Approximate values: calculated results with some random noise added.

Approximate dielectric-dependent hybrid + spin-orbit coupling predicts the conduction-band edge of YGa0.5In0.5O3 above that of PbTiO3 for PbTiO3/YGa0.5In0.5O3 on SrTiO3(001) (remark: this method failed a lab check: barrier for electrons) to be about 1.8 eV.
The short answer is that the approximate HSE06 + spin-orbit coupling conduction-band edge of GaN above that of In0.125Al0.6875Ga0.1875N for the interface of In0.125Al0.6875Ga0.1875N with gallium nitride, (10−10) orientation, at the in-plane lattice constant of ZnO is -0.36 eV.
For the interface of Sn0.03125Ge0.96875 with Si0.71875Ge0.25Sn0.03125, (001) orientation, at the in-plane lattice constant of Ge, the conduction-band edge of Si0.71875Ge0.25Sn0.03125 above that of Ge0.96875Sn0.03125 expected from approximate HSE06 + spin-orbit coupling is about -0.4 eV.
The predicted conduction-band edge of GaAs0.5Sb0.5 above that of InAs for the interface of indium arsenide with GaSb0.5As0.5, (001) orientation, at the in-plane lattice constant of InAs, using approximate HSE06 + spin-orbit coupling, is 0.61 eV.
